Estimated by a model fitted to DFT

[ML-predicted r²SCAN+rVV10] P42/mnm CrO2(100) on P42/mnm MgF2(100) (remark: this method failed a lab check: work of separation): work of separation = 1.88 J m⁻²
[ML-predicted r²SCAN+rVV10] Ir2Si(001) deposited on CuCrO2(1-102) (remark: this method failed a lab check: work of separation): work of separation = 1.75 J m⁻²
[ML-predicted r²SCAN+rVV10] Co2Si(101) deposited on WN(10-10): work of separation = 2.83 J m⁻²
[ML-predicted r²SCAN+rVV10] Pa-3 CuS2(110) on Pnma CoB(210): work of separation = 1.86 J m⁻²
[ML-predicted r²SCAN+rVV10] CoCr2O4(100) deposited on SrS2(112): work of separation = 1.7 J m⁻²
[ML-predicted r²SCAN+rVV10] LaNi2(100) deposited on NiSb2(010): work of separation = 2.77 J m⁻²
[ML-predicted r²SCAN+rVV10] VTc(110) deposited on BeAl2O4(010) (remark: this method failed a lab check: work of separation): work of separation = 1.62 J m⁻²
[ML-predicted r²SCAN+rVV10] Ni3Si(111) deposited on Sb2Te3(0001) (remark: this method failed a lab check: work of separation): work of separation = 1.34 J m⁻²